Surrogate-model predictions

| Formula | Method | Remark | Work per unit area to separate the interface into two free surfaces [J/m²] |
|---|---|---|---|
| Al (100) [Fm-3m] deposited on Ta₂Se (001) [P4/nmm] | surrogate r2SCAN+rVV10 | - | 0.5 |
| YCo₅ (10-10) [P6/mmm] deposited on GaF₃ (01-12) [R-3c] | surrogate r2SCAN+rVV10 | this method failed a lab check: work of separation | 2 |
| IrO₂ (110) [P4₂/mnm] deposited on Cu₃Au (111) [Pm-3m] | surrogate r2SCAN+rVV10 | - | 2.1 |
| Mn₂Au (001) [I4/mmm] deposited on Cu₁₅Si₄ (100) [I-43d] | surrogate r2SCAN+rVV10 | - | 2.9 |
| Ti₂O (10-10) [P-3m1] deposited on Yb (100) [Fm-3m] | surrogate r2SCAN+rVV10 | - | 2.3 |
| RbTmS₂ (10-11) [R-3m] deposited on As₂Te₃ (001) [C2/m] | surrogate r2SCAN+rVV10 | - | 0.5 |
| Ni₃B (011) [Pnma] deposited on TbZn (100) [Pm-3m] | surrogate r2SCAN+rVV10 | - | 4.1 |
| CaIn₂P₂ (10-10) [P6₃/mmc] deposited on CdS (110) [F-43m] | surrogate r2SCAN+rVV10 | - | 0.8 |
| Cr₃Si (100) [Pm-3n] deposited on NaBr (100) [Fm-3m] | surrogate r2SCAN+rVV10 | this method failed a lab check: work of separation | 0.7 |
| Ti₃Al (10-10) [P6₃/mmc] deposited on Pm (0001) [P6₃/mmc] | surrogate r2SCAN+rVV10 | - | 2.9 |
| ZrNi₃ (10-10) [P6₃/mmc] deposited on TaC (100) [Fm-3m] | surrogate r2SCAN+rVV10 | - | 3.2 |
| CrB (010) [Cmcm] deposited on Cr₃Si (100) [Pm-3n] | surrogate r2SCAN+rVV10 | - | 5.3 |
| Fe (111) [Im-3m] deposited on Zr₃Al₃C₅ (0001) [P6₃/mmc] | surrogate r2SCAN+rVV10 | - | 2.8 |
| Pnma Nb2C(100) on R-3m CuGaO2(11-20) | surrogate r2SCAN+rVV10 | this method failed a lab check: work of separation | 2.8 |
| TaIr₃ (100) [Pm-3m] deposited on InGaSb₂ (001) [P-4m2] [zincblende (100)] | surrogate r2SCAN+rVV10 | this method failed a lab check: work of separation | 3.3 |
| CaCl₂ (100) [Pnnm] deposited on CaTa₄O₁₁ (10-12) [P6₃22] | surrogate r2SCAN+rVV10 | - | 1 |
| La₂O₂Te (101) [I4/mmm] deposited on ZnF₂ (110) [P4₂/mnm] | surrogate r2SCAN+rVV10 | - | 0.8 |
| C (100) [Fd-3m] deposited on Gd₃NbO₇ (010) [Cmcm] | surrogate r2SCAN+rVV10 | - | 2.7 |
| MnIr (101) [P4/mmm] deposited on CdTe (110) [F-43m] | surrogate r2SCAN+rVV10 | this method failed a lab check: work of separation | 1.5 |
| NbN (100) [Fm-3m] deposited on MgCN₂ (01-12) [R-3m] | surrogate r2SCAN+rVV10 | this method failed a lab check: work of separation | 1.3 |
| LiCoO₂ (10-14) [R-3m] deposited on SiSe₂ (110) [Ibam] | surrogate r2SCAN+rVV10 | - | 0.4 |
| Pd (100) [Fm-3m] deposited on PdTe (10-10) [P6₃/mmc] | surrogate r2SCAN+rVV10 | - | 2.5 |
| TaB₂ (10-11) [P6/mmm] deposited on ScSb (100) [Fm-3m] | surrogate r2SCAN+rVV10 | - | 1.6 |
| I4/mcm Cr5B3(001) on P4/nmm LaCuOS(001) | surrogate r2SCAN+rVV10 | this method failed a lab check: work of separation | 3.5 |